Surrogate-model predictions

{"formula": "hexagonal Sr(0001) on L12 Ni3Si(111)", "xc": "surrogate r2SCAN+rVV10", "separation work [J/m2]": 2.3}
{"formula": "tetragonal Mo2N(101) on MgCu2-type HfMo2(110)", "xc": "surrogate r2SCAN+rVV10", "separation work [J/m2]": 5.1}
{"formula": "tetragonal Ta2B(101) on hexagonal Cd(0001)", "xc": "surrogate r2SCAN+rVV10", "separation work [J/m2]": 2.4}
{"formula": "hexagonal Mg(0001) on cubic SrHg(111)", "xc": "surrogate r2SCAN+rVV10", "separation work [J/m2]": 1.3}
{"formula": "C2/m Nb6C5(11-1) on P42/mnm CrO2(101)", "xc": "surrogate r2SCAN+rVV10", "separation work [J/m2]": 3.5}
{"formula": "fcc Cu(111) on trigonal CdAs2O6(10-10)", "xc": "surrogate r2SCAN+rVV10", "remark": "this method failed a lab check: work of separation", "separation work [J/m2]": 1.8}
{"formula": "cubic HfPdSn(110) on cubic GaSb(110)", "xc": "surrogate r2SCAN+rVV10", "separation work [J/m2]": 2.4}
{"formula": "tetragonal Ba3SiO5(110) on orthorhombic CaBr2(010)", "xc": "surrogate r2SCAN+rVV10", "separation work [J/m2]": 0.8}